compound & symmetry & case & theory & remark & result \\
\hline
Sr2(OH)2ClF & Pmc21 & - & ML-HSE06 & - & estimated band gap 6.39 eV \\
Lu5Si3 on Si(110), with segregated La & - & - & ML-r²SCAN & - & interface energy 0.33 J/m² \\
interface of InGaP (In fraction 0.4375) with In₀.₁₂₅Al₀.₄₃₇₅Ga₀.₄₃₇₅As, coherently strained to (001)-oriented InAs & - & - & ML-HSE06 + SOC & this method failed a lab check & hole barrier from the first layer into the second -0.09 eV \\
yttrium copper telluride Y₃CuTe₅ & P1, no. 1 & (100) facet & ML-r²SCAN+rVV10 & - & ionization potential 5.27 eV \\
Al₃Ru gate on a-ZrO₂ & - & - & ML-r²SCAN & a learned potential made the glass & unrelaxed work of separation 2.13 J/m² \\
interface of In₀.₄₃₇₅Al₀.₃₇₅Ga₀.₁₈₇₅P with In₀.₂₅Al₀.₇₅P₀.₅Sb₀.₅, coherently strained to (001)-oriented In₀.₇₅Al₀.₂₅As & - & - & ML-HSE06 + SOC & this method failed a lab check & hole barrier from the first layer into the second -0.32 eV \\
La₃Mn gate on a-HfO₂ & - & - & ML-r²SCAN & a learned potential made the glass & unrelaxed work of separation 3.04 J/m² \\
Cu3Au(111) on ThO2(110) (fluorite structure) & - & - & ML-r²SCAN+rVV10 & this method failed a lab check & work of separation 0.94 J/m² \\